Approximate values from a learned model (not simulated directly):

Calculations on tetragonal WNi₄Pt₅ intermetallic [P4/mmm, no. 123] with ML-r2SCAN yield an E of 278 GPa.
With ML-r2SCAN+rVV10, we obtain for rhombohedral Ca₂La₂SnAsIr₄ [R-3m, no. 166] an E of 97 GPa.
Calculations on tetragonal Ag₃CTe₄ [I-42m, no. 121] with ML-r2SCAN yield an E of 28.3 GPa.
Calculations on cubic Bi₁₂NiO₂₀ (bismuth nickel oxide) [I23, no. 197] with ML-r2SCAN+U yield an E of 76 GPa.
With ML-r2SCAN, we obtain for Sc4MnAs2S [P-6m2] an E of 137 GPa.
With ML-r2SCAN, we obtain for tetragonal TaPt₃ intermetallic [I4/mmm, no. 139] an E of 314 GPa.
Calculations on monoclinic Sr₃Pt₄Zn₂ intermetallic [C2/m, no. 12] with ML-r2SCAN yield an E of 78 GPa.
With ML-r2SCAN, we obtain for monoclinic AgGe₂AsS₆ [C2/c, no. 15] an E of 34.4 GPa.
Calculations on orthorhombic Y₂Bi₄O₉ (yttrium bismuth oxide) [Ibam, no. 72] with ML-r2SCAN yield an E of 91 GPa.
Calculations on monoclinic Ba₃La₂Ge₇ (barium lanthanum germanide) [P2₁/c, no. 14] with ML-r2SCAN yield an E of 64 GPa.
With ML-r2SCAN, we obtain for orthorhombic HfZr₂NiCu₂Al₃ [Amm2, no. 38] an E of 202 GPa.
With ML-r2SCAN, we obtain for tetragonal OsIn₆Zn intermetallic [P4/mmm, no. 123] an E of 63 GPa.
With ML-r2SCAN, we obtain for trigonal MnFeGaC (manganese iron gallium carbide) [P-3m1, no. 164] an E of 234 GPa.
With ML-r2SCAN, we obtain for orthorhombic Li₇O₃F [Fmm2, no. 42] an E of 117 GPa.
With ML-r2SCAN+rVV10, we obtain for Cu3Zn(P2O7)2 [P-1] an E of 122 GPa.
Calculations on cubic Na₃Y₃Ti₂Ag₆F₂₆ [Fm-3m, no. 225] with ML-r2SCAN yield an E of 47.3 GPa.
Calculations on orthorhombic LaZn₃Al₂ intermetallic [Cmmm, no. 65] with ML-r2SCAN yield an E of 122 GPa.
With ML-r2SCAN, we obtain for Bi2FeTe4 [R-3m] an E of 43.5 GPa.
Calculations on Mg2Sc2Bi [P4/mbm] with ML-r2SCAN+rVV10 yield an E of 77 GPa.
Calculations on trigonal CaSi₆Au₂Se₃ [P3m1, no. 156] with ML-r2SCAN yield an E of 76 GPa.
Calculations on orthorhombic Sr₃PGeSi₂ [Imm2, no. 44] with ML-r2SCAN yield an E of 84 GPa.
With ML-r2SCAN, we obtain for tetragonal AcIr₂Zn₄ intermetallic [P4₂/mnm, no. 136] an E of 79 GPa.
Calculations on CaH2 [P63/mmc] with ML-r2SCAN yield an E of 79 GPa.
Calculations on La2ScNi3As4 [P-4m2] with ML-r2SCAN yield an E of 128 GPa.